{"compound": "ordered AlAs₀.₈P₀.₂", "space_group": "I4̄m2", "method": "ML-r2SCAN+rVV10", "Tr(κ_L)/3 of the isotopically pure material at room temperature (BTE, r2SCAN functional) [W/(m K)]": 59}
{"compound": "a-Si₀.₆₉Sc₀.₃₁O₁.₆₀₇N₀.₁₅₉", "method": "ML-DFT-r2SCAN", "remark": "a learned potential made the glass", "estimated band gap (tail states included) [eV]": 3.7}
{"compound": "MnPtIr2", "space_group": "Fm-3m", "system": "(111) surface", "method": "ML-DFT-r2SCAN", "surface energy σ [J m⁻²]": 2.3}
{"compound": "LiY(CO₃)₂ (112)", "space_group": "I4̄2d", "system": "from the bulk band edges", "method": "ML-DFT-r2SCAN", "ionization energy [eV]": 7.5}